Estimates, from a fitted model

Columns: ML-estimated Debye temperature [kelvin]; ML-estimated melting point [K]; ML-estimated formation enthalpy [eV/atom]; ML-estimated modulus of rigidity [GPa]
Hf3Si0.37Ge0.63C2 is 436, 2843, -0.98, 120
BaCrAs2Os is 247, 1717, -0.57, 40
Zr2Ni0.4Co0.6 is 232, 1297, -0.34, 26
Mo0.84Pd0.16 is 380, 2061, 0.03, 90
ZrHf2NiPt3As4 is 269, 1595, -0.89, 55
copper monofluoride (CuF) is 233, 867, -1.20, 14
Al2Se3O is 244, 1111, -1.35, 18
Sr2Pd0.9Mn0.1TiO6 is 465, 1926, -2.62, 80
LaNi2P1.7Ge0.3 is 408, 1726, -0.99, 66
YSb2Pb is 194, 1276, -0.67, 26
MgZnGe is 373, 1078, -0.24, 41
MnS8Ir4 is 293, 1623, -0.54, 50
Ti3Al0.42Ga0.58 is 458, 1740, -0.31, 58
YNiGe2 is 340, 1479, -0.75, 45
ZrAlCu2 is 344, 1493, -0.40, 55
TlAs2 is 152, 710, -0.02, 16
YRhBi (F-43m, cubic) is 218, 1602, -0.83, 42
Mg3Eu4Co2 is 183, 833, -0.13, 15
ZrSb2AsPd6 is 215, 1368, -0.65, 36
CaB2Pd2 is 322, 1556, -0.48, 49
Sr3CaZn2As4 is 281, 1516, -1.06, 31
HoZnNi is 259, 1203, -0.44, 34
GdCo is 233, 1307, -0.17, 31
Lu2SnPd2 is 208, 1634, -0.95, 36
RuSi0.6Ge0.4 (P2_13, cubic) is 445, 1895, -0.54, 90
Cs0.92Na0.08 is 43.5, 308, -0.07, 0.8
Pr2Ge2S7 is 269, 1303, -1.37, 23
CaFeIn4 is 228, 998, -0.23, 33
AlV2F (P6_3/mmc, hexagonal) is 492, 1577, -1.22, 71
Zr5Ge2.1Ru0.9 is 319, 2116, -0.77, 68
Ni2As is 298, 1278, -0.29, 38
PNb1.98Ta0.02 is 434, 2446, -0.84, 110